Surrogate-model predictions

4H-carborundum, defect pair of substitutional Au on the C site and substitutional B on the Si site (Au_C–B_Si) / ML-predicted HSE06 (remark: shallow levels aren't counted) / transition level above valence band (+2/+1): 0.02 eV
alpha-quartz SiO2 in P3221, Y on Si's site next to interstitial F / estimated HSE06 / binding energy (positive if they attract) (Y_Si(+1) + F_i(+1) → Y_Si–F_i(+2)): 1.09 eV
calcium difluoride (CaF2) in Fm-3m, defect pair of a F monovacancy and the Cr interstitial (V_F–Cr_i) / ML-estimated HSE06 (remark: shallow levels aren't counted) / transition level above valence band (+4/+3): 1.64 eV
cubic Y2O3 in Ia-3, N on O's site next to W on Y's site / ML-estimated HSE06 (remark: shallow levels aren't counted) / transition level above valence band (+3/+2): 1.14 eV
2H-moly disulfide, defect pair of the Cl interstitial and the K interstitial (Cl_i–K_i) / ML-predicted HSE06 (remark: shallow levels aren't counted) / transition level above valence band (+1/0): 0.75 eV
beta-trisilicon tetranitride, defect pair of substitutional Lu on the Si site and substitutional Ta on the Si site (Lu_Si–Ta_Si) / ML-HSE06 / binding energy (positive if they attract) (Lu_Si(-1) + Ta_Si(0) → Lu_Si–Ta_Si(-1)): 0.29 eV
monoclinic hafnium(IV) oxide, defect pair of substitutional Cu on the Hf site and the H interstitial (Cu_Hf–H_i) / ML-estimated HSE06 (remark: shallow levels aren't counted) / transition level above valence band (+1/0): 0.59 eV
germanium (Ge), defect pair of P at a substitutional site and the Cl interstitial (P_Ge–Cl_i) / ML-estimated HSE06 / binding energy (positive if they attract) (between neutral defects): 0.68 eV
alpha-Al2O3 in R-3c, Fe on Al's site next to La on Al's site / surrogate HSE06 / binding energy (positive if they attract) (Fe_Al(+1) + La_Al(0) → Fe_Al–La_Al(+1)): 0.58 eV
gallium mononitride (GaN), interstitial Mo (Mo_i) diffusion, neutral / estimated r²SCAN / migration barrier: 1.78 eV
HfZrO4 in Pc, Sr on Hf's site next to Ta on Zr's site, an ordered alloy / ML-predicted HSE06 (remark: shallow levels aren't counted) / transition level above valence band (-3/-5): 5.48 eV
beta-gallium sesquioxide, defect pair of the Li interstitial and the O self-interstitial (Li_i–O_i) / ML-HSE06 / binding energy (positive if they attract) (Fermi level at mid-gap): 0.31 eV
Si2N2O in Cmc21, Co migration by the interstitial mechanism, orthorhombic, charge -1 / ML-estimated HSE06 / migration barrier: 0.59 eV
gallium monophosphide (GaP), defect pair of substitutional Ti on the Ga site and substitutional Zn on the Ga site (Ti_Ga–Zn_Ga) / surrogate HSE06 / binding energy (positive if they attract) (between neutral defects): 1.41 eV
zircon-type hafnium(IV) silicate, defect pair of a Si antisite on the Hf site and substitutional Zr on the Hf site (Si_Hf–Zr_Hf) / estimated HSE06 / binding energy (positive if they attract) (Fermi level at mid-gap): 0.03 eV
aluminium arsenide (AlAs), defect pair of substitutional Sb on the Al site and the Cu interstitial (Sb_Al–Cu_i) / estimated HSE06 (remark: shallow levels aren't counted) / transition level below conduction band (+1/0): 0.19 eV
Si in Fd-3m, Ag migration by the interstitial mechanism, diamond-cubic, charge 0 / estimated HSE06 / migration barrier: 0.38 eV
monoclinic zirconium(IV) oxide, defect pair of substitutional B on the Zr site and substitutional Re on the Zr site (B_Zr–Re_Zr) / ML-estimated HSE06 (remark: shallow levels aren't counted) / transition level above valence band (+3/+2): 0.46 eV
rhombohedral perovskite lanthanum aluminium oxide, defect pair of substitutional Ga on the Al site and substitutional Li on the Al site (Ga_Al–Li_Al) / ML-HSE06 / binding energy (positive if they attract) (Ga_Al(0) + Li_Al(+1) → Ga_Al–Li_Al(+1)): 0.12 eV
indium monophosphide (InP), defect pair of substitutional S on the P site and the C interstitial (S_P–C_i) / ML-HSE06 (remark: shallow levels aren't counted) / transition level above valence band (+1/0): 0.84 eV
zinc monoxide (ZnO), defect pair of substitutional In on the Zn site and the Zn self-interstitial (In_Zn–Zn_i) / ML-estimated HSE06 (remark: shallow levels aren't counted) / transition level above valence band (+3/+1): 2.22 eV
ZnS in F-43m, Sb migration by the interstitial mechanism, zinc-blende, charge +1 / ML-predicted r²SCAN / migration barrier: 0.7 eV
cubic scandium sesquioxide in Ia-3, defect pair of substitutional La on the Sc site and an O antisite on the Sc site (La_Sc–O_Sc) / ML-predicted HSE06 / binding energy (positive if they attract) (La_Sc(0) + O_Sc(+1) → La_Sc–O_Sc(+1)): 0.79 eV
zinc-blende GeSi in F-43m, defect pair of substitutional C on the Si site and substitutional Lu on the Ge site (C_Si–Lu_Ge), long-range-ordered alloy / surrogate HSE06 / binding energy (positive if they attract) (Fermi level at the valence band's top): 0.85 eV